## In36Bi18Se46 glass
ML-r2SCAN+rVV10 results
remark: a learned potential made the glass
ΔE_f: -0.41 eV per atom

## LiMg2Tl (100) surface (space group Fm-3m)
ML-r2SCAN meta-GGA results
workfunction: 3.36 eV

## Nb2WO8 (010) surface (space group P1)
ML-r2SCAN meta-GGA results
surface formation energy: 0.82 J m-2

## GaSb/Al0.625Ga0.375As0.3125Sb0.6875 heterojunction, strained to GaSb (001)
ML-HSE06 + SOC results
remark: this method failed a lab check
conduction band offset ΔE_c (positive if lower in GaSb): 0.27 eV

## Ge/AlAs0.9375Sb0.0625 on GaAs(001)
ML-HSE06 + SOC results
remark: this method failed a lab check
valence band offset ΔE_v (positive if lower in AlAs0.9375Sb0.0625): 1.06 eV

## Sr5Al2Sb6 (space group Pnma), substitutional germanium on the antimony site
ML-HSE06 hybrid DFT results
remark: further charges may be stable
E(−/0) - E_VBM: 0.16 eV

## Cr2IrPt (space group Pmma)
ML-r2SCAN meta-GGA results
ω_p: 4.15 eV

## Ru3Rh on an a-HfO2 substrate
ML-r2SCAN meta-GGA results
remark: a learned potential made the glass
ideal work of separation with unrelaxed surfaces: 1.93 J m-2

## ScPbS3 (space group P2_1/m)
ML-r2SCAN meta-GGA results
bulk modulus K: 36.8 GPa

## IrNb3(AsO4)6 (space group R3)
ML-HSE06 hybrid DFT results
clamped-ion dielectric permittivity ε(∞): 3.62

## Pt(111)–rock salt-structured HfN(001) interface
ML-r2SCAN+rVV10 results
remark: this method failed a lab check
work of separation (WoS): 4.50 J m-2

## amorphous Ge86Cu14 oxide
ML-r2SCAN+rVV10 results
remark: a learned potential made the glass
mass density: 3.79 g/cm3

## Ge49Si25Se26 glass
ML-r2SCAN with HSE06's shift results
remark: a learned potential made the glass; this method failed a lab check
estimated Tauc optical gap: 0.82 eV

## CdAlFeO4 (space group Imma)
ML-r2SCAN+U and HSE06 results
static k value: 12.7

## BaCa4SbSe3O8 (space group P1)
ML-HSE06 hybrid DFT results
clamped-ion dielectric permittivity ε(∞): 4.01

## Ga0.25In0.75As/In0.25Al0.75As0.6875Sb0.3125 heterojunction, strained to GaSb (001)
ML-HSE06 + SOC results
remark: this method failed a lab check
valence band offset ΔE_v (positive if lower in In0.25Al0.75As0.6875Sb0.3125): 0.02 eV

## film of Hf3Rh5 on CdTe(110)
ML-r2SCAN with HSE06 band edges results
remark: this method failed a lab check
electron Schottky barrier: 0.04 eV

## Ca3Ir on an a-Al2O3 substrate
ML-r2SCAN meta-GGA results
remark: a learned potential made the glass; this method failed a lab check
effective work function (EWF): 3.29 eV

## KPrMnSe3 (space group Cmcm)
ML-HSE06 hybrid DFT results
remark: 4f levels left out
estimated band gap E_g: 2.76 eV

## C12H10FN3O (space group P21)
ML-r2SCAN meta-GGA results
conduction-band effective mass: 6.7 m0

## Ba4Hf3O10 (space group I4/mmm), neutral oxygen vacancy, μ_O at the O-rich limit
ML-r2SCAN meta-GGA results
formation energy E_f: 6.87 eV

## MgMn3Rh3P4 (space group P-6m2)
ML-r2SCAN meta-GGA results
estimated band gap E_g: 0.00 eV

## LiWO6 (space group P-1), evaluated at temperature T = 300 K
ML-r2SCAN meta-GGA results
κ_lat without phonon-isotope scattering: 2.58 W m-1 K-1

## Sr(111) on SiO2(0001) (quartz structure)
ML-r2SCAN+rVV10 results
remark: this method failed a lab check
work of separation (WoS): 0.22 J m-2